Values estimated by a neural network for known or invented materials (not simulated directly)

## Ge-In-W-O glass (cation ratio Ge:In:W = 44:39:17)
ML-r2SCAN with HSE06's shift results
remark: a learned potential made the glass; this method failed a lab check
predicted band gap energy by the Tauc method: 3.87 eV

## S-Ge-Se glass (30 at.% Ge and 18 at.% Se, balance S)
ML-r2SCAN with HSE06's shift results
remark: a learned potential made the glass; this method failed a lab check
predicted band gap energy by the Tauc method: 2.14 eV

## amorphous Al61Bi39 oxide
ML-r2SCAN with HSE06's shift results
remark: a learned potential made the glass; this method failed a lab check
predicted band gap energy by the Tauc method: 3.78 eV

## amorphous B54Bi34Ti12 oxide
ML-r2SCAN with HSE06's shift results
remark: a learned potential made the glass; this method failed a lab check
predicted band gap energy by the Tauc method: 4.00 eV